Wherever a method is named below, the value is a machine-learned estimate of what it would give, not a calculation or measurement. Some random noise has been added.

Using ML-HSE06, we find that the neutral-pair binding energy for a vacancy left by a missing S atom with interstitial Cr as its nearest neighbour in MoS2 (P63/mmc) is 1.3 eV.
Our ML-HSE06 estimate of the binding energy (neutral pair relative to its separate neutral parts, positive if bound) for the first-neighbour pair formed by an extra Nb atom between lattice sites and Ga occupying one Al site in zinc-blende AlAs is about 0.9 eV.
Using ML-HSE06, we find that the binding energy for the Ge_W substitutional defect with the W adatom as its nearest neighbour in monolayer WS2 (remark: all defects neutral) is 2.7 eV.
Using ML-HSE06, we find that the pair binding strength (energy by which the neutral pair lies below its separate neutral constituents) for C substituting for O and the Mo_i defect on neighbouring sites in Y2O3 is 5.7 eV.
System: the first-neighbour pair formed by the Mo vacancy and the As-on-Te substitution in monolayer MoTe2; functional: ML-HSE06; pair binding strength (energy by which the neutral pair lies below its separate neutral constituents): 0.2 eV.
If you need the neutral-pair binding energy for Cr substituting for Ga as a nearest neighbour of Be at a site normally held by Ga in Ga2O3 (C2/m), ML-HSE06 gives 1.37 eV.
Within the ML-HSE06 approximation, the binding energy (neutral pair relative to its separate neutral parts, positive if bound) for a single C interstitial adjacent to one Hf atom in an interstitial position in bulk 2H-WSe2 takes the value 2.23 eV.
In the ML-HSE06 description of Ga on the Si sublattice as a nearest neighbour of the Cl_C substitutional defect in 4H-SiC (remark: all defects neutral), the pairwise binding energy is about 4.1 eV.
Using ML-HSE06, we find that the pair binding energy (energy of the isolated neutral defects minus that of the neutral pair) for the nearest-neighbour pair of Hf on the Te sublattice and one W atom adsorbed on the sheet in monolayer MoTe2 is 2.0 eV.
Q: What is the ML-HSE06 neutral binding energy (referenced to the two isolated neutral defects, positive if pairing is favoured) for a defect pair in MgO (Fm-3m) with the Al-on-Mg substitution next to a single Sb atom replacing O? A: about 4.7 eV.
In this work, the pair binding energy (neutral charge states, negative if unbound) for the O-on-Se substitution adjacent to an adsorbed H atom in monolayer WSe2 at the ML-HSE06 level is 0.92 eV.
